Estimates, from a fitted model

ML-estimated elastic stiffness constant C12 [ZrSe2O8] = 43 gigapascals

Worth remembering: CoTc2Ir3 has an ML-estimated elastic stiffness c_12 of 240 gigapascals.